Properties predicted by machine learning for materials that may not exist (not simulated directly).

formula	symmetry	method	result
Ca4Hf3ZrBr18Cl6	I-4m2	ML-r²SCAN+rVV10	estimated lowest direct bandgap including spin-orbit interaction 2.91 eV
SrAl2Se4	I422	ML-r2SCAN	spacing of the two lowest CBs 0.73 eV